Surrogate-model predictions

crystal	functional	remark	work of separation [J/m²]
Fm-3m Co(100) on I4/m Ta4N5(001)	surrogate r²SCAN+rVV10	-	2.5
P6/mmm yttrium diboride (10-11)/R-3m barium hexafluorogermanate (10-10) junction	surrogate r²SCAN+rVV10	this method failed a lab check: work of separation	0.89
Cm InGa3N4(010) [wurtzite (11-20)] on R-3 CaPtF6(01-12)	surrogate r²SCAN+rVV10	-	0.95
Pbam calcium orthostannate (010)/F-43m titanium nickel tin (110) junction	surrogate r²SCAN+rVV10	-	2.57
Im-3m Cs(111) on Im-3m Cr(111)	surrogate r²SCAN+rVV10	-	0.63
P6/mmm aluminum diboride (0001)/Fm-3m lead(100) junction	surrogate r²SCAN+rVV10	-	1.05
P6_3/mmc thallium(10-10)/Fm-3m nickel disilicide (110) junction	surrogate r²SCAN+rVV10	-	1.06
Pnma Pt2Ge3(100) on P63mc AlN(0001)A	surrogate r²SCAN+rVV10	this method failed a lab check: work of separation	2.83
P6_3/mmc praseodymium(0001)/P-3m1 CaMg2Bi2(0001) junction	surrogate r²SCAN+rVV10	this method failed a lab check: work of separation	1.47
Fm-3m DyH2(111) on Cmc21 K2Se3(110)	surrogate r²SCAN+rVV10	this method failed a lab check: work of separation	1.11
Fm-3m VH2(111) on Cmc21 Cs2Se3(110)	surrogate r²SCAN+rVV10	this method failed a lab check: work of separation	0.7
I4/mcm Hf2Ge(101)/Pnma lanthanum borate (101) junction	surrogate r²SCAN+rVV10	this method failed a lab check: work of separation	1.33
P63/mmc Ta4AlC3(0001) on R-3m Ba3Nb2O8(01-12)	surrogate r²SCAN+rVV10	this method failed a lab check: work of separation	1.18
Pm-3m NbO(100) on C2/m Ga2O3(100)	surrogate r²SCAN+rVV10	this method failed a lab check: work of separation	2.77
P4/nmm indium bismuthide (001)/I-4 boron arsenate (100) junction	surrogate r²SCAN+rVV10	this method failed a lab check: work of separation	0.29
platinum(111) coating on N-terminated ditantalum nitride (−12−11) (ε-Fe2N structure)	surrogate r²SCAN+rVV10	this method has passed no lab check, and failed one on pairs that react	4.21